These calculated values have been blurred a little, so none is exact.

[approximate DFT-r2SCAN] The segregation free energy at grain boundaries (ΔF<sub>seg</sub>) for platinum containing dissolved molybdenum at 700 kelvin is about -0.39 eV.
Going by approximate DFT-r2SCAN, the segregation free energy at grain boundaries (ΔF<sub>seg</sub>) for iridium containing dissolved antimony at 750 kelvin should be about -0.82 eV.
The segregation free energy at grain boundaries (ΔF<sub>seg</sub>) that approximate DFT-r2SCAN assigns to gold containing dissolved tellurium at 700 kelvin is about -0.36 eV.
At the approximate DFT-r2SCAN level, the segregation free energy at grain boundaries (ΔF<sub>seg</sub>) for the Se impurity in HCP Co at T = 600 K is -0.22 eV.
Going by approximate DFT-r2SCAN, the segregation free energy at grain boundaries (ΔF<sub>seg</sub>) for nickel containing dissolved copper at 600 kelvin should be -0.29 eV.
We consider tungsten containing dissolved manganese at 400 kelvin, for which the approximate DFT-r2SCAN segregation free energy at grain boundaries (ΔF<sub>seg</sub>) is -0.95 eV.
According to approximate DFT-r2SCAN, the segregation free energy at grain boundaries (ΔF<sub>seg</sub>) for gold containing dissolved nitrogen at 650 kelvin equals -0.44 eV.
What does approximate DFT-r2SCAN give for the segregation free energy at grain boundaries (ΔF<sub>seg</sub>) of platinum containing dissolved cobalt at 850 kelvin? about 0.21 eV.
The table lists the approximate DFT-r2SCAN segregation free energy at grain boundaries (ΔF<sub>seg</sub>) for Tl in Pd at 400 K as 0.13 eV.
For reference, the approximate DFT-r2SCAN segregation free energy at grain boundaries (ΔF<sub>seg</sub>) for Pd in Ti at 600 K is -0.34 eV.
Here the segregation free energy at grain boundaries (ΔF<sub>seg</sub>) for ruthenium containing dissolved palladium at 500 kelvin is given by approximate DFT-r2SCAN as about -0.6 eV.
